Estimates from a network trained on simulations for materials that may not exist:

We ran ML-r2SCAN+rVV10 on the (0001) surface of Tl3MnSc3S8 in R-3m (from the bulk band edges) and found that its ionization potential is 3.84 eV.
We ran ML-r2SCAN+rVV10 with HSE06 band edges on tetragonal ZnAl2Se4(100) on cubic Si(110), lattice match 2 and found that its valence offset (film less substrate) is -1.02 eV.
When platinum vacancy diffusion in PtNb2S5 in C2/m, monoclinic (path: the easiest) is calculated with ML-r2SCAN on a learned potential's paths, the migration barrier is 1.48 eV.
When CoN2Na6F3 in C2/m, monoclinic is calculated with ML-r2SCAN+rVV10, the mean electron effective mass is 6.4 electron masses.
We ran ML-r2SCAN on Cd2La6CO in Fm-3m, cubic and found that its shear modulus is 33.1 GPa.
We ran ML-PBEsol on the (112) surface of Ta4ZrN5 in I4/m and found that its work function is 3.79 eV.
When a (101)-oriented MgSr2BaSi2O8 surface in P-1, triclinic (from the bulk band edges) is calculated with ML-HSE06, the ionization potential is 5.83 eV.
We ran ML-r2SCAN on LaRu2 on SiGe(110) and found that its interface energy is -1.34 J/m².
We ran ML-r2SCAN+rVV10 on Fm-3m Pb(111) on Fm-3m RbH(100) (remark: this method failed a lab check) and found that its work of separation is 0.35 J/m².
We ran ML-r2SCAN on CuSr2F6 in I4/mmm, tetragonal (remark: without LO-TO splitting) and found that its highest zone-center phonon frequency is 526 cm⁻¹.
When a (0001)-oriented Nb4Hf4Sc2NaN11 surface in P63mc, hexagonal is calculated with ML-r2SCAN, the adsorption energy of F by r2SCAN is -2.23 eV.
When trigonal SiO2(10-10) on tetragonal HfSiO4(100) is calculated with ML-r2SCAN+rVV10 with HSE06 band edges, the valence offset (film less substrate) is -0.24 eV.